Learned estimates of DFT results for materials that may not exist (not calculations)

ML-DFT (r2SCAN) predicts that the (001) facet of Sb4Re3Pd5 (P2_1/m, no. 11) has a surface energy of 0.71 J/m².
ML-r2SCAN+rVV10 predicts that the (11-22) facet of TlNb6Te2I15 (P3m1, no. 156) has a surface energy of 0.25 J/m².
ML-r2SCAN+rVV10 predicts that the (011) facet of VMg2Cs4AsTe8 (P-1, no. 2) has a surface energy of 0.22 J/m².
ML-DFT (r2SCAN) predicts that the (0001) facet of Cr3ON (R-3, no. 148) has a surface energy of 1.60 J/m².
ML-DFT (r2SCAN) gives the (011) facet of LiClO4 (Pnma, no. 62) a surface energy of 0.21 J/m².
ML-DFT (r2SCAN) gives the (001) surface of H5(PO4)Se (P4/nmm) a surface energy of 0.13 J/m².
ML-DFT (r2SCAN) predicts that the (110) surface of Am2MoN4 (P422) has a surface energy of 1.19 J/m².
ML-r2SCAN+rVV10 gives the (20-1) surface of TlBa2F5 (Cm) a surface energy of 0.41 J/m².
ML-DFT (r2SCAN) gives the (211) surface of NdYAl2O6 (Pmc21) a surface energy of 1.70 J/m².
ML-r2SCAN+rVV10 gives the (001) surface of Rb3I2Br (Immm) a surface energy of 0.19 J/m².
ML-DFT (r2SCAN) predicts that the (110) facet of CsClO4 (I-4, no. 82) has a surface energy of 0.11 J/m².
ML-DFT (r2SCAN) gives the (112) facet of In2AgNaO4 (I-4, no. 82) a surface energy of 0.95 J/m².